Estimates for ideal, clean interfaces

NiAl (110) [Pm-3m]/Ta5N6 (0001) [P63/mcm] | estimated r2SCAN+rVV10 | W_sep 2.62 J m⁻²
F-43m AlP(100) on Fm-3m LiCl(100) | estimated r2SCAN+rVV10 | W_sep 0.47 J m⁻²